We used a machine-learned model to estimate what the named method would give for every value below; these are not calculations or measurements. Some random noise has been added.

When an interstitial lithium atom at the buried interface of Gd3Si5-covered Ge(110) (remark: an idealized interface) is treated with ML-predicted r2SCAN meta-GGA, the solute segregation energy (energy with the dopant at its preferred interface site less that with it in the semiconductor) is about -0.7 eV.
Within the ML-predicted r2SCAN meta-GGA approximation, the segregation energy (energy change on moving the dopant from inside the semiconductor to its most stable interface site) for selenium occupying one Ge site located at the Ge(001)/a-La2O3 boundary (remark: an idealized interface; a learned potential made the glass) takes the value -1.47 eV.
For a system consisting of an extra hafnium atom between lattice sites where Er meets Si(110) (remark: an idealized interface), the ML-predicted r2SCAN meta-GGA segregation energy is -2.6 eV.
The table lists the ML-predicted r2SCAN meta-GGA bulk-to-interface segregation energy for an interface between HfSn and Si(001) containing the bismuth-on-Si substitution (remark: an idealized interface) as about -1.3 eV.
For interstitial tantalum at the interface of ZrGa2 (relaxed from COD 1522709) on Ge(001) (remark: an idealized interface), the segregation energy per dopant atom expected from ML-predicted r2SCAN meta-GGA is -3.1 eV.
For the Lu3Si5 (AlB2 type with ordered vacancies)/Si(111) interface with the Cu_i defect (remark: an idealized interface), the ML-predicted r2SCAN meta-GGA interfacial segregation energy (energy at the preferred interface site, taking the semiconductor interior as zero) is -1.2 eV.
The entry for an interface between TaNi2 and Ge(111) containing the gallium-on-Ge substitution (remark: an idealized interface) records the ML-predicted r2SCAN meta-GGA best-site segregation energy as -0.5 eV.
In this work, the bulk-to-interface segregation energy for sulfur at a site normally held by Si at the IrO2/Si(111) interface (remark: an idealized interface) at the ML-predicted r2SCAN meta-GGA level is about -2.97 eV.
For reference, the ML-predicted r2SCAN meta-GGA interface segregation energy (lowest-energy interface site minus semiconductor bulk site) for the bismuth-on-Si substitution located at the Si(001)/a-Zr0.9Y0.1O1.95 boundary (remark: an idealized interface; a learned potential made the glass) is -0.7 eV.
We consider an interstitial zirconium atom at the Ge(110) face beneath a layer of Tl (hcp) (remark: an idealized interface), for which the ML-predicted r2SCAN meta-GGA dopant segregation energy (positive if the dopant prefers the semiconductor interior to every interface site) is -2.1 eV.
Evaluating the interface segregation energy for the antimony-on-Si substitution at the Si(110) face beneath a layer of NbH2 (remark: an idealized interface) with ML-predicted r2SCAN meta-GGA gives about -0.9 eV.
The value we adopt for the ML-predicted r2SCAN meta-GGA minimum segregation energy (interface minus semiconductor interior, at the most favourable site) of indium at a site normally held by Si at an interface site in the IrO2/Si(111) stack (remark: an idealized interface) is -2.3 eV.
The segregation energy per dopant atom that ML-predicted r2SCAN meta-GGA assigns to a single carbon interstitial at the Ir2Si/Ge(111) interface (remark: an idealized interface) is -2.0 eV.
For reference, the ML-predicted r2SCAN meta-GGA segregation energy (final minus initial energy as the dopant leaves the semiconductor interior for the best interface site) for the Ir2Si/Ge(001) interface with one molybdenum atom in an interstitial position (remark: an idealized interface) is -2.9 eV.
With exchange and correlation described by ML-predicted r2SCAN meta-GGA, the energy of segregation (dopant at the optimal interface site minus dopant in the semiconductor) for an extra molybdenum atom between lattice sites at the junction of EuSi2 (ThSi2 type) and Si(110) (remark: an idealized interface) is about -3.3 eV.
Turning to Rh2P (relaxed from COD 1539071) on SiGe(110) with the zinc interstitial at the interface (remark: an idealized interface), the ML-predicted r2SCAN meta-GGA segregation energy (final minus initial energy as the dopant leaves the semiconductor interior for the best interface site) amounts to about -2.38 eV.
Note on tantalum at an interstitial site located at the SiGe(001)/Li boundary (remark: an idealized interface): solute segregation energy (energy with the dopant at its preferred interface site less that with it in the semiconductor) with ML-predicted r2SCAN meta-GGA is about -1.9 eV.
System: substitutional tin on the Si site at the Si(111) face beneath a layer of CuGa2 (relaxed from COD 1524302) (remark: an idealized interface); functional: ML-predicted r2SCAN meta-GGA; energy of segregation (dopant at the optimal interface site minus dopant in the semiconductor): -0.1 eV.
